Estimates, from a fitted model

Columns: ML-estimated hardness [GPa]; ML-estimated shear modulus μ [gigapascals]; ML-estimated formation enthalpy [eV/atom]; ML-estimated Young's modulus [GPa]; ML-estimated volume per atom [Å³]
Sr3GeF8 = 2.8, 30, -3.70, 78, 15.29
Ba3CuF8 = 2.7, 24, -3.60, 62, 15.91
orthorhombic B4CrNb (Pbam, no. 55) = 24, 220, -0.60, 515, 8.44
Cu2O4Zr = 7.8, 61, -2.07, 165, 10.90
cubic CEr3Ga (Pm-3m, no. 221) = 5.8, 69, -0.64, 163, 21.6
C2CrNi = 13, 110, 0.03, 276, 8.77
Sr0.62Y0.38 = 0.67, 9, 0.00, 21.7, 45.8
Zr3H = 4.0, 47, -0.31, 121, 18.17